# Neural-network predictions for known or invented materials

[ML-r2SCAN+rVV10 with HSE06 band edges] Cd(10-10)/single-layer PbI2 contact (remark: this method failed a lab check): Schottky barrier to the conduction band = -0.17 eV